Estimated by a model fitted to DFT

formula; functional; remark; work of separation [J m⁻²]
Zr(0001) on ZnAl2O4(001) (spinel structure); estimated r2SCAN+rVV10; this method failed a lab check: a work of adhesion's change between two substrates; 2
Nb3Ge (111) covered by LiGa (111); estimated r2SCAN+rVV10; -; 2.5
Fd-3m TiW(111) [bcc (111)] on Pm-3m PrB6(111); estimated r2SCAN+rVV10; -; 3.3
BiGaO3 (100) covered by SiO2 (001) (P4_12_12); estimated r2SCAN+rVV10; -; 2.3
Si2N2O (100) covered by Ba3P2O8 (0001); estimated r2SCAN+rVV10; -; 0.7
P4/mmm TiAl(001) on P4/mmm MnPt(001); estimated r2SCAN+rVV10; -; 5.1
YOF (0001) covered by HoMg (110); estimated r2SCAN+rVV10; this method failed a lab check: work of separation; 0.7
Li3P (0001) covered by BaAg5 (10-10); estimated r2SCAN+rVV10; this method failed a lab check: work of separation; 0.9
Ag2SO4 (011) covered by AlAs (110); estimated r2SCAN+rVV10; -; 1.6
SrCN2 (01-12) covered by Mo3Ga (110); estimated r2SCAN+rVV10; this method failed a lab check: work of separation; 1.7
La2O2Se (01-11) covered by In (001); estimated r2SCAN+rVV10; this method failed a lab check: work of separation; 0.6
Pm-3m ScAl3(100) on C2/m CuNbO3(110); estimated r2SCAN+rVV10; this method failed a lab check: work of separation; 1.9
K (111) covered by ScGe (010); estimated r2SCAN+rVV10; -; 0.6
VN (100) covered by YbHg (110); estimated r2SCAN+rVV10; -; 1.7
TmIn3 (100) covered by ThN (100); estimated r2SCAN+rVV10; -; 1.8
Ag2SO4 (111) covered by AlN (10-10); estimated r2SCAN+rVV10; -; 1.7
P-421c Pd4Se(100) on P-6m2 WC(11-20); estimated r2SCAN+rVV10; -; 4.6
P63/mcm Zr5Al3C(0001) on F-43m ZnTe(111)B; estimated r2SCAN+rVV10; this method failed a lab check: work of separation; 1.6
hexagonal CdSe (11-20) covered by Ca2Si (001); estimated r2SCAN+rVV10; -; 1.2
Pnma TiSi(001) on C2221 Y3TaO7(110); estimated r2SCAN+rVV10; this method failed a lab check: work of separation; 2.1
Pm-3m MgAu(110) on Ia-3 La2O3(110); estimated r2SCAN+rVV10; this method failed a lab check: work of separation; 0.9
TaON (11-1) covered by BeO (11-20); estimated r2SCAN+rVV10; -; 1
P213 CoSi(100) on P-3m1 Mg3Nb6O11(01-12); estimated r2SCAN+rVV10; this method failed a lab check: work of separation; 2
Na (100) covered by ZrTe (10-10); estimated r2SCAN+rVV10; -; 0.7
P63/mmc TlInS2(0001) on C2/c BiO2(111); estimated r2SCAN+rVV10; -; 0.5
SrHg (100) covered by LuS (100); estimated r2SCAN+rVV10; -; 1.4
Ba2Bi2O5 (011) covered by TiRu (110); estimated r2SCAN+rVV10; this method failed a lab check: work of separation; 2.3
Pd (100) covered by TiB2 (10-12); estimated r2SCAN+rVV10; -; 4.7
Cu3Au(111) on Ti2N(101) (anti-rutile structure); estimated r2SCAN+rVV10; this method has passed no lab check, and failed one on pairs that react; 2.9
BaSnO3 (100) covered by PbTe (100); estimated r2SCAN+rVV10; -; 0.8
BaSiO3 (001) covered by TaNi2 (112); estimated r2SCAN+rVV10; this method failed a lab check: work of separation; 1.8
Bi2Te2Se (0001) covered by B (10-11); estimated r2SCAN+rVV10; -; 1.5